Estimates from a network trained on simulations for materials that may not exist:

Task: estimate the ML-DFT-r2SCAN result for B2O2(SO4) (I-4m2).
Answer: static dielectric constant 4.89

Task: estimate the ML-r2SCAN, with HSE06's ε∞ result for rhombohedral KNaScInO4 (R3m).
Answer: static dielectric constant 12.5

Task: estimate the ML-DFT-r2SCAN result for Mg2AlSbN4 (Pmn21).
Answer: static dielectric constant 8.6

Q: What does ML-PBEsol+U give for trigonal BiSbSiO6 (P312)?
A: The static dielectric constant is 23.8.